Predictions of a model fitted to DFT for known or invented materials:

According to ML-r2SCAN+rVV10, argon(100) [Fm-3m] on a strontium disulfide (112) [I4/mcm] substrate (remark: this method failed a lab check) has a work of separation of 0.18 J/m².
At the ML-r2SCAN+rVV10 level, LaCuO3(01-12) [R-3c] on a titanium monosilicide (001) [Pnma] substrate (remark: this method failed a lab check) shows a work of separation of 5.57 J/m².
According to ML-r2SCAN+rVV10, P21/m TaSe3(10-1) on Im-3m Nb(110) (remark: this method failed a lab check) has a work of separation of 2.20 J/m².
At the ML-r2SCAN+rVV10 level, discandium carbide (0001) [P-3m1] on an iridium(111) [Fm-3m] substrate, coincidence cell 2 (remark: this method failed a lab check) shows a work of separation of 4.97 J/m².